Estimates for ideal, clean interfaces

surrogate r²SCAN+rVV10 run on film of 1T-PtTe2 (0001) on rhombohedral AlF3 (01-12) (remark: this method failed a lab check: work of separation) finished: work of interfacial separation = 0.21 J m-2
surrogate r²SCAN+rVV10 run on film of CsCl-type NdHg (100) on hexagonal Pd2Ge (10-10) finished: work of interfacial separation = 3.25 J m-2
surrogate r²SCAN+rVV10 run on film of body-centered tetragonal In (101) on β-NaN3 (11-20) (remark: this method failed a lab check: work of separation) finished: work of interfacial separation = 0.3 J m-2
surrogate r²SCAN+rVV10 run on P6/mmm ZrB2(0001) on I4/mmm TiGa3(112) finished: work of interfacial separation = 3.85 J m-2